Approximate values: calculated results with some random noise added.

As for a boron atom occupying a silicon lattice site paired with a germanium atom occupying a silicon lattice site in alpha-quartz SiO2, the charge-state transition level (-/0) referenced to the VBM with approximate PBE0 comes out at about 1.89 eV.
Checked the approximate PBE0 charge-state transition level (0/+) referenced to the VBM for a nitrogen atom occupying an oxygen lattice site paired with an oxygen monovacancy in monoclinic HfO2 and got about 4.5 eV.
Approximate HSE06 | a lanthanum atom occupying a hafnium lattice site paired with a tin atom occupying a hafnium lattice site in monoclinic HfO2 (#14) | charge-state transition level (3-/-) referenced to the VBM | 4.61 eV
The short answer is that the approximate PBE0 charge-state transition level (+/2+) referenced to the VBM for Ti on Hf's site in HfO2 (Pca21) (remark: the host may rearrange around Ti_Hf(+2)) is about 1.04 eV.
Note on a gallium monovacancy in zinc blende GaSb (#216): charge-state transition level (3-/2-) referenced to the VBM with approximate HSE06 is about 0.5 eV.
The approximate PBE0 number for the charge-state transition level (-/0) referenced to the VBM of a lithium atom occupying a zinc lattice site paired with a zinc monovacancy in wurtzite ZnO is about 0.87 eV.
Approximate PBE0 predicts the charge-state transition level (+/2+) referenced to the VBM for a gallium atom occupying an aluminum lattice site paired with a copper interstitial in alpha-Al2O3 to be 3.0 eV.
Next is S on As's site next to a vacancy of In in CuAu-I ordered InGaAs2 (P-4m2, an ordered alloy), where approximate HSE06 puts the charge-state transition level (2-/-) referenced to the VBM at about 0.3 eV.
For the charge-state transition level (0/+) referenced to the VBM for a fluorine atom occupying an oxygen lattice site paired with a silicon monovacancy in sinoite (Si2N2O) (remark: the host may rearrange around F_O–v_Si(+1); the host may rearrange around F_O–v_Si(0)), the approximate r2SCAN value is 2.01 eV.
The approximate PBE0 value of the charge-state transition level (0/2+) referenced to the VBM for a fluorine atom occupying an oxygen lattice site paired with a tin atom occupying a gallium lattice site in ZnGaInO4 (#10, an ordered alloy) is 3.28 eV.
For a system consisting of a phosphorus atom occupying a carbon lattice site paired with a silicon-on-carbon antisite defect in 4H-SiC, the approximate HSE06 charge-state transition level (+/2+) referenced to the VBM is about -0.2 eV.
In the approximate PBE0 description of F on O's site next to La on Hf's site in monoclinic HfO2 (P21/c), the charge-state transition level (0/+) referenced to the VBM is 0.9 eV.
Using approximate r2SCAN, we find that the charge-state transition level (0/+) referenced to the VBM for a substitutional oxygen atom paired with a substitutional oxygen atom in C (#227) is 1.14 eV.
In the approximate r2SCAN description of a fluorine atom occupying an oxygen lattice site paired with a germanium atom occupying a lanthanum lattice site in A-La2O3, the charge-state transition level (0/2+) referenced to the VBM is about 2.86 eV.
Approximate PBE0 | Hf on Si's site next to a vacancy of O in α-quartz SiO2 (P3221) (remark: at or just beyond a band edge in HSE06) | charge-state transition level (2-/-) referenced to the VBM | 8.9 eV
The charge-state transition level (2-/-) referenced to the VBM for an oxygen atom occupying a fluorine lattice site paired with a fluorine self-interstitial in fluorite CaF2 (remark: O_F–F_i(-2) is lower with its parts further apart), according to approximate r2SCAN, is 2.8 eV.
[approximate PBE0] The charge-state transition level (0/+) referenced to the VBM for a chlorine atom occupying an oxygen lattice site paired with an oxygen monovacancy in alpha-Al2O3 is about 6.8 eV.
[approximate r2SCAN] The charge-state transition level (0/+) referenced to the VBM for a substitutional beryllium atom paired with a monovacancy in cubic diamond (C) is about -0.14 eV.
